Estimated by a model fitted to DFT

| Formula | Functional | Remark | W_sep [J/m2] |
|---|---|---|---|
| I41md NbP(101) on I4/mmm In(110) | ML-predicted r²SCAN+rVV10 | - | 2 |
| orthorhombic Zr3AlN(001) with a cubic TiTc(110) overlayer | ML-predicted r²SCAN+rVV10 | - | 3.7 |
| Fd-3m TiW(100) [bcc (100)] on P-3m1 ZrS2(0001) | ML-predicted r²SCAN+rVV10 | this method failed a lab check: work of separation | 2.4 |
| cubic Cu(111) with a trigonal Ti3O(10-11) overlayer | ML-predicted r²SCAN+rVV10 | - | 3.5 |
| tetragonal CoPt(100) with a cubic TaN(100) overlayer | ML-predicted r²SCAN+rVV10 | - | 3.2 |
| orthorhombic ScGe2(021) with a cubic Cu(100) overlayer | ML-predicted r²SCAN+rVV10 | - | 2.8 |
| cubic CeO2(110) with a tetragonal CoF2(100) overlayer | ML-predicted r²SCAN+rVV10 | - | 0.7 |
| cubic TbHg(110) with a hexagonal Ti2GaN(0001) overlayer | ML-predicted r²SCAN+rVV10 | - | 3.2 |